Learned estimates of DFT results for possibly hypothetical materials (not simulated directly).

Calculations on calcium chlorite (Ca(ClO2)2) (Ccce) with ML-r2SCAN yield an incompressibility of 47 GPa.
Calculations on the magnesium cadmium iron telluride MgCd2Fe6Te12 (I4mm) with ML-r²SCAN+rVV10 yield an incompressibility of 26 GPa.
Calculations on La2Bi4Sb2RuO17 (P-1) with ML-r²SCAN+rVV10 yield an incompressibility of 106 GPa.
With ML-r2SCAN, we obtain for La4CuSb4O14 (P-1) an incompressibility of 74 GPa.
Calculations on the silver magnesium fluoride Ag6Mg3F14 (P3) with ML-r2SCAN yield an incompressibility of 72 GPa.
With ML-r²SCAN+rVV10, we obtain for Bi2Be2SnAlTe6 (C2) an incompressibility of 33 GPa.
Calculations on the strontium copper arsenide SrCu6As4 (I4/mmm) with ML-r2SCAN yield an incompressibility of 89 GPa.
With ML-r²SCAN+rVV10, we obtain for the thorium carbide ThC9 (P-62m) an incompressibility of 166 GPa.
Calculations on Cu3PTe4 (I-42m) with ML-r²SCAN+rVV10 yield an incompressibility of 62 GPa.
With ML-r²SCAN+rVV10, we obtain for the copper platinum sulfide CuPtS2 (Pmmn) an incompressibility of 101 GPa.
With ML-r²SCAN+U, we obtain for La5AlSi2O13 (Pm) an incompressibility of 118 GPa.
With ML-r2SCAN, we obtain for Y2CS (R-3m) an incompressibility of 111 GPa.
With ML-r²SCAN+rVV10, we obtain for Y5Si4Pb2S2 (R-3m) an incompressibility of 74 GPa.
Calculations on NaMg2Fe3O4(BO3)2 (Pbam) with ML-r²SCAN+U yield an incompressibility of 153 GPa.
Calculations on the zirconium copper silicide Zr4CuSi4 (C2/m) with ML-r2SCAN yield an incompressibility of 151 GPa.
With ML-r2SCAN, we obtain for CaRh2GeP (I4mm) an incompressibility of 123 GPa.
With ML-r2SCAN, we obtain for the Y-Er-Ga-Ag compound Y3Er9Ga15Ag (Cmcm) an incompressibility of 78 GPa.
With ML-r²SCAN+U, we obtain for the strontium manganese rhodium oxide Sr2MnRhO6 (R3m) an incompressibility of 163 GPa.
With ML-r2SCAN, we obtain for the lithium platinum silicide Li2PtSi (P4/mmm) an incompressibility of 98 GPa.
Calculations on FeIr2Al3 (P4/mmm) with ML-r2SCAN yield an incompressibility of 208 GPa.
Calculations on Mg2LaAg2 (P4/mbm) with ML-r2SCAN yield an incompressibility of 55 GPa.
Calculations on ScTiCo2 (P4/mmm) with ML-r2SCAN yield an incompressibility of 128 GPa.
Calculations on the actinium rhodium germanide AcRh2Ge5 (P2/m) with ML-r²SCAN+rVV10 yield an incompressibility of 115 GPa.
Calculations on W23N48Ga (Pm) with ML-r2SCAN yield an incompressibility of 138 GPa.